crystal, space group, system, method, remark, result
Ir6DySm, Pmmm, "neutral Dy vacancy, dysprosium chemical potential at its upper limit", ML-r2SCAN, -, formation enthalpy 5.1 eV
Be6SiAg2Bi10F5, P-1, -, ML-HSE06, -, estimated electronic band gap 0.0 eV
TiScGe, P-62m, -, ML-r2SCAN, without LO-TO splitting, highest Γ-point phonon frequency 296 cm-1
CaRh3Zn2, P6/mmm, -, ML-r2SCAN, -, bulk modulus 135 GPa
amorphous 47.3SiO2-45.2GeO2-7.5P2O5 (mol%), -, -, ML-r2SCAN+rVV10, a learned potential made the glass, Young's modulus E 56 GPa
Ti5CuAg2, I4/mcm, -, ML-r2SCAN, -, Drude plasma energy ħΩ_p 2.0 eV
VMoSe2, C2/m, -, ML-r2SCAN+U, -, E_form -0.7 eV per atom
MoCu2O3, Immm, "copper–molybdenum anti-site defect pair, charge: 0", ML-r2SCAN, -, energy required to interchange two atoms on nearby lattice sites 2.2 eV
Fe2MnF8, Cmmm, -, ML-HSE06, -, ε∞ 2.6
Mo4La2O15, P21/c, -, ML-r2SCAN, -, clamped-ion permittivity ε∞ computed with the r2SCAN functional 3.6
Pd2As on O-terminated diamond(001), -, -, ML-r2SCAN, -, specific interfacial energy -0.6 J/m^2
cubic CdS(110) covered by orthorhombic BaZnOS(010), -, -, ML-r2SCAN+rVV10, this method failed a lab check, work of separation 0.6 J/m^2
amorphous Al0.83Hf0.17O0.432N0.768, -, -, ML-r2SCAN+rVV10, a learned potential made the glass, Young's modulus E 196 GPa
CaSrBa2S4, P63, -, ML-HSE06, -, static dielectric constant ε0 12
amorphous Sb20Te44Se36, -, -, ML-r2SCAN with HSE06's shift, a learned potential made the glass; this method failed a lab check, estimated optical gap E_opt from Tauc extrapolation 0.7 eV
tetragonal AgInSe2(101)/tetragonal AgLaOS(001) heterostructure, -, -, ML-r2SCAN+rVV10 with HSE06 band edges, -, valence band offset of AgInSe2 with respect to AgLaOS -0.3 eV